Within ML-r2SCAN, Cs3KZn2Sn2 (space group #6) is found to have an electron band mass of 0.86 m0.
C16H18S2 (space group P-1) was studied in ML-r2SCAN+rVV10, without spin-orbit coupling, over all directions, where its electron band mass equals 3.0 m0.